Compound	Theory	Remark	Energy of formation ΔE_f [eV per atom]
O-Ge-Ga glass (20 at.% Ge and 11 at.% Ga, balance O)	ML-r2SCAN+rVV10	a learned potential made the glass	-1.84
amorphous K43B28Hf22Cu7 oxide	ML-r2SCAN+rVV10	a learned potential made the glass	-2.69
hafnium magnesium scandium oxide glass (Mg/(Hf+Mg+Sc) = 0.26, Sc/(Hf+Mg+Sc) = 0.17)	ML-r2SCAN+rVV10	a learned potential made the glass	-3.59
germanium titanium oxide glass (Ge0.75Ti0.25O2)	ML-r2SCAN+rVV10	a learned potential made the glass	-2.09
Se-As-S-In glass (28 at.% As, 25 at.% S and 13 at.% In, balance Se)	ML-r2SCAN+rVV10	a learned potential made the glass	-0.21
Hf-Se-Ga glass (6 at.% Se and 5 at.% Ga, balance Hf)	ML-r2SCAN+rVV10	a learned potential made the glass	-0.08
Te-La glass (15 at.% La, balance Te)	ML-r2SCAN+rVV10	a learned potential made the glass	-0.30
amorphous Pb62K26Zr12 oxide	ML-r2SCAN+rVV10	a learned potential made the glass	-1.79
IGTO glass (In:Ga:Sn = 66:18:16)	ML-r2SCAN+rVV10	a learned potential made the glass	-1.81
germanium zirconium oxide glass (Ge0.57Zr0.43O2)	ML-r2SCAN+rVV10	a learned potential made the glass	-2.54
amorphous Si79Al13Pd8 oxide	ML-r2SCAN+rVV10	a learned potential made the glass	-2.87
glassy W-Au-P (41 at.% Au and 15 at.% P, balance W)	ML-r2SCAN	a learned potential made the glass	0.20